Values estimated by a neural network for possibly hypothetical materials.

crystalline Nb3TiN4 on amorphous HfO2 with 2 O/nm² between them / ML-r²SCAN (remark: a learned potential made the glass; this method failed a lab check) / effective work function of the metal on the dielectric 4.45 eV
junction between HgCdTe (Hg fraction 0.6875) and Hg0.4375Cd0.5Mg0.0625Te, pseudomorphic on CdTe(001) / ML-HSE06 + spin-orbit coupling (remark: this method failed a lab check) / ΔE_v (Hg0.6875Cd0.3125Te relative to Hg0.4375Cd0.5Mg0.0625Te) 0.15 eV
Pm-3m TiIr3(100) on F-43m InP(110), fit 3 / ML-r2SCAN+rVV10 with HSE06 band edges (remark: this method failed a lab check) / Schottky barrier to the conduction band 0.31 eV
LaZn4 on 6H-SiC(0001) / ML-r²SCAN / specific interfacial energy 1.74 J/m^2